Learned estimates of DFT results for known or invented materials (not simulated directly).

Task: estimate the ML-r2SCAN result for NbNi3 on CdTe(110).
Answer: interfacial energy γ 1.15 J/m²

Q: What does ML-r2SCAN give for TiN on GaN(10-10)?
A: The interfacial energy γ is 1.69 J/m².

Q: What does ML-r2SCAN give for AlN(10-10) covered by Zr2Rh?
A: The interfacial energy γ is 1.29 J/m².

Task: estimate the ML-r2SCAN result for GaAs(110) covered by ReSi.
Answer: interfacial energy γ 1.61 J/m²

Task: estimate the ML-r2SCAN result for AlGaN2(0001) covered by VN.
Answer: interfacial energy γ 0.99 J/m²

Task: estimate the ML-r2SCAN result for BP(001) covered by LaPt5.
Answer: interfacial energy γ 0.67 J/m²

Task: estimate the ML-r2SCAN result for AlGaSb2(110) covered by LaSi.
Answer: interfacial energy γ -0.29 J/m²

Task: estimate the ML-r2SCAN result for ZnSe(001) covered by CaGe.
Answer: interfacial energy γ -1.31 J/m²

Q: What does ML-r2SCAN give for SiGe(100) covered by CaSi2?
A: The interfacial energy γ is 0.39 J/m².

Q: What does ML-r2SCAN give for β-Ga2O3(001) covered by NbGe2?
A: The interfacial energy γ is 1.46 J/m².

Task: estimate the ML-r2SCAN result for AlGaN2(10-10) covered by ScCu2Ga.
Answer: interfacial energy γ 0.00 J/m²

Q: What does ML-r2SCAN give for InGaP2(001) covered by PtSn?
A: The interfacial energy γ is 0.78 J/m².

Q: What does ML-r2SCAN give for Ga2AsP(001) covered by TaNi2Ga?
A: The interfacial energy γ is 0.94 J/m².

Q: What does ML-r2SCAN give for Si(100) covered by Pt2Ga3, with Ga segregated at the interface?
A: The interfacial energy γ is 0.63 J/m².

Task: estimate the ML-r2SCAN result for β-Ga2O3(001) covered by Ta2Co.
Answer: interfacial energy γ -0.61 J/m²

Task: estimate the ML-r2SCAN result for Ga2AsP(110) covered by WB2.
Answer: interfacial energy γ 1.72 J/m²

Task: estimate the ML-r2SCAN result for diamond(100) covered by Hf2Au.
Answer: interfacial energy γ 2.84 J/m²

Q: What does ML-r2SCAN give for CdS(10-10) covered by Y2C?
A: The interfacial energy γ is -3.02 J/m².

Q: What does ML-r2SCAN give for Si(100) covered by Er5Si3, with B segregated at the interface?
A: The interfacial energy γ is 0.61 J/m².

Task: estimate the ML-r2SCAN result for O-terminated diamond(110) covered by WC.
Answer: interfacial energy γ 0.68 J/m²

Task: estimate the ML-r2SCAN result for GaP(100) covered by Ta2Si.
Answer: interfacial energy γ 1.16 J/m²

Task: estimate the ML-r2SCAN result for CdS(0001) covered by Pt.
Answer: interfacial energy γ 0.81 J/m²

Q: What does ML-r2SCAN give for GaSb(110) covered by ZrNi?
A: The interfacial energy γ is 0.14 J/m².

Task: estimate the ML-r2SCAN result for AlN(000-1) covered by Cr3Ga.
Answer: interfacial energy γ 2.80 J/m²